Surrogate-model predictions

crystal; method; remark; interface separation energy [J/m²]
Pd5B2(100) grown on TaRu(101); ML-r²SCAN+rVV10; -; 3.97
HgIn(11-20) grown on Ru(0001); ML-r²SCAN+rVV10; -; 2.59
P63/mmc Ti(0001) on P6/mmm BaAg5(10-10); ML-r²SCAN+rVV10; -; 2.79
Pm-3m MgAu(111) on P63/mmc PtSn(10-11); ML-r²SCAN+rVV10; -; 2.42
Cr2AlC(0001) grown on Hf3AlN(001); ML-r²SCAN+rVV10; -; 4.23
R-3m B13C2(0001) on P-3m1 CaMg2Sb2(0001); ML-r²SCAN+rVV10; this method failed a lab check: work of separation; 1.85
P6222 TaGe2(10-11) on P-6m2 WN(0001); ML-r²SCAN+rVV10; -; 4.45
LaSb(100) grown on Ti5Al2C3(0001); ML-r²SCAN+rVV10; -; 2.3